Surrogate-model predictions

- diamond cubic Si, O-Cu pair (O_{i}–Cu_{i}): ML-HSE06 hybrid DFT Eb for neutral pair from neutral constituents (isolated defects minus complex) 0.24 eV
- wurtzite AlN (P6_3mc, #186), Zr-In pair (ZrAl–InAl): estimated HSE06 hybrid DFT Eb for neutral pair from neutral constituents (isolated defects minus complex) 0.08 eV
- Si2N2O (Cmc21), interstitial Cr next to interstitial H: surrogate HSE06 hybrid DFT (remark: shallow levels aren't counted) ε(+1/0) − Ev 3.03 eV
- SiC (F-43m), Zn migration by the vacancy mechanism, 3C, on Si's site, paired with a vacancy of Si, charge 0: ML-estimated r2SCAN meta-GGA migration barrier 4.93 eV
- monoclinic HfO2 (P21/c), O on Hf's site next to W on Hf's site: estimated HSE06 hybrid DFT (remark: shallow levels aren't counted) ε(0/-1) − Ev 3.27 eV
- beta-Ga2O3 (C2/m), Br on O's site next to Ta on Ga's site: surrogate HSE06 hybrid DFT (remark: shallow levels aren't counted) Ec − ε(+3/+2) 1.33 eV
- ordered Hf0.5Zr0.5O2 (Pc, #7), La-Ga pair (LaHf–GaO), ordered arrangement of the alloy atoms: surrogate HSE06 hybrid DFT Eb for Ga_{O}••• + La_{Hf}′ ⇌ (Ga_{O}-La_{Hf})•• (isolated defects minus complex) 0.98 eV
- wurtzite GaN (P6_3mc, #186), N-Re pair (N_{i}–Re_{Ga}): surrogate HSE06 hybrid DFT Eb for Re_{Ga}× + N_{i}× ⇌ (Re_{Ga}-N_{i})× (isolated defects minus complex) 2.03 eV